Estimates, from a fitted model

For each compound: ML-estimated lattice constant c [Å]; ML-estimated melting temperature T_m [K]; ML-estimated Debye temperature θ_D [K]; ML-estimated room-temperature thermal conductivity [W/(m K)]; ML-estimated modulus of compression [GPa]
Ca3 Nb6 Te11 (P-3m1, no. 164) = 9.87 1600 205 1.6 53
Nd<sub>3</sub>Mg<sub>0.5</sub>SiS<sub>6.65</sub>Se<sub>0.35</sub> (P6<sub>3</sub>, no. 173) = 5.97 1600 299 0.9 67
Al1 Hf5 Pd4 (P4<sub>2</sub>/m, no. 84) = 6.51 1800 209 12 148
Ba3GdTa2O9 (P63/mmc) = 11.63 2400 363 2.0 131
Ge7 Nb4 Ni4 (I4/mmm, no. 139) = 7.50 1600 405 9 172
Mn7 Ni1 O12 (R-3, no. 148) = 11.24 1700 519 3.8 166
Nb<sub>0.06</sub>Ta<sub>0.94</sub>Se<sub>2</sub> (P6<sub>3</sub>/mmc, no. 194) = 17.45 1600 200 5.2 47.2
GdAgSn (P63mc) = 7.38 1600 253 2.2 68
CeLu3B4O12 (R32) = 8.87 1900 456 4.1 146
Na<sub>0.4212</sub>Ce<sub>3</sub>Ag<sub>0.3888</sub>SnS<sub>7</sub> (P6<sub>3</sub>, no. 173) = 7.66 1600 262 0.9 60
Cl1 I1 Ni1 (P4/nmm, no. 129) = 16.50 920 161 2.4 19.4
Ag2 Ca1 Ge1 Se4 (I-42m, no. 121) = 8.83 1100 169 0.50 41.6
Sr3TmRu2O9 (P63/mmc) = 13.41 1900 410 2.1 140
K1 Mo2 O8 Y1 (I4<sub>1</sub>/a, no. 88) = 12.27 1400 337 3.0 66
Y<sub>5</sub>Si<sub>0.98</sub>Ge<sub>2.02</sub> (P6<sub>3</sub>/mcm, no. 193) = 6.52 2100 328 1.7 74
Ag1 P1 Si1 Zr1 (P4/nmm, no. 129) = 9.63 1600 428 19 127
Sr3GdTm3O9 (P63cm) = 13.97 2400 388 1.8 123
Pt2 S1 Se3 (P-3m1, no. 164) = 6.00 1200 215 6.8 51
Br1 S4 Tb1 Y2 (P4/mmm, no. 123) = 10.71 1700 270 1.3 56
La1 Tc2 (P6<sub>3</sub>/mmc, no. 194) = 8.16 1600 176 10 124
Ho1 Mn2 Ni3 (P6/mmm, no. 191) = 3.969 1500 332 21 113
O3 Se4 (P-42<sub>1</sub>c, no. 114) = 5.44 440 171 2.0 15.4
Al2 Ge2 Sm1 (I4/mmm, no. 139) = 7.78 1300 310 29 76